According to ML-DFT (r2SCAN), tetragonal Sc<sub>5</sub>IrRh<sub>4</sub> (P4/mmm, tetragonal) has a C66 of 64.7 GPa. According to ML-r2SCAN+rVV10, TiSrSb2As2 (Pm) has a C66 of 39.4 GPa.